## rhombohedral V2Cr3RuI8Cl9 (space group #160)
ML-r2SCAN+U+rVV10 results
effective mass of electrons: 6.5 m₀

## monoclinic CaMg5S6 (space group #12)
ML-r2SCAN, over all directions results
effective mass of electrons: 0.44 m₀

## monoclinic Ca2MgMoO6 (space group #14)
ML-r2SCAN results
effective mass of electrons: 1.81 m₀

## monoclinic SrPb2O2Br2 (space group #12)
ML-r2SCAN+rVV10 results
effective mass of electrons: 0.51 m₀

## cubic K2LiGaCl6 (space group #225)
ML-r2SCAN results
effective mass of electrons: 0.51 m₀

## cubic BiCu3Co4O12 (space group #204)
ML-r2SCAN+U results
effective mass of electrons: 2.45 m₀

## Ag4TiSe4 (space group I-42m)
ML-r2SCAN results
effective mass of electrons: 1.50 m₀

## K2NaGa7O12 (space group Pccn)
ML-r2SCAN results
effective mass of electrons: 0.37 m₀

## hexagonal K6ZnO4 (space group #186)
ML-r2SCAN+rVV10 results
effective mass of electrons: 0.45 m₀

## hexagonal Sc(BF4)3 (space group #176)
ML-r2SCAN results
effective mass of electrons: 20.3 m₀

## monoclinic Rb2ThF8 (space group #12)
ML-r2SCAN+rVV10 results
effective mass of electrons: 26.3 m₀

## cubic ordered Cs0.4K0.4Na0.2Cl (space group #221)
ML-r2SCAN+rVV10 results
effective mass of electrons: 0.42 m₀

## monoclinic BeInBrCl2 (space group #11)
ML-r2SCAN+rVV10 results
effective mass of electrons: 0.82 m₀

## NaCoAsO4 (space group R-3)
ML-r2SCAN+U results
effective mass of electrons: 0.47 m₀

## trigonal Zn3BN3 (space group #143)
ML-r2SCAN results
effective mass of electrons: 0.268 m₀

## monoclinic SrP7 (space group #14)
ML-r2SCAN results
effective mass of electrons: 0.97 m₀

## orthorhombic C7H4Cl2N4 (space group #35)
ML-r2SCAN+rVV10 results
effective mass of electrons: 4.8 m₀

## orthorhombic MgMnO3 (space group #59)
ML-r2SCAN+U results
effective mass of electrons: 1.43 m₀

## LiMg3AlO6 (space group R-3c)
ML-r2SCAN+U results
effective mass of electrons: 1.71 m₀

## triclinic TmMoO4Br (space group #2)
ML-r2SCAN results
effective mass of electrons: 1.79 m₀

## monoclinic Sr5BaS6 (space group #12)
ML-r2SCAN+rVV10 results
effective mass of electrons: 0.43 m₀

## monoclinic Ca2Tl4SnTe10Pb5 (space group #8)
ML-r2SCAN+rVV10 results
effective mass of electrons: 0.261 m₀

## triclinic Gd3Y5O12 (space group #1)
ML-r2SCAN results
effective mass of electrons: 0.61 m₀

## trigonal Ca3LaH9 (space group #164)
ML-r2SCAN results
effective mass of electrons: 0.67 m₀

## ZnAl2GeSe6 (space group P-4)
ML-r2SCAN results
effective mass of electrons: 0.49 m₀

## tetragonal YScHg2S4 (space group #122)
ML-r2SCAN results
effective mass of electrons: 0.53 m₀

## tetragonal RbMg4(PO4)3 (space group #136)
ML-r2SCAN results
effective mass of electrons: 0.49 m₀

## AgRuF5 (space group C2/c)
ML-r2SCAN+U results
effective mass of electrons: 20.0 m₀

## LaAgCu2F8 (space group I-4)
ML-r2SCAN results
effective mass of electrons: 15.2 m₀

## monoclinic K2Ge3Cl8 (space group #12)
ML-r2SCAN+rVV10 results
effective mass of electrons: 0.79 m₀

## cubic ordered K0.25Na0.75CdF3 (space group #204)
ML-r2SCAN results
effective mass of electrons: 0.50 m₀

## triclinic ZnC6O3NH14Cl (space group #2)
ML-r2SCAN+rVV10 results
effective mass of electrons: 1.97 m₀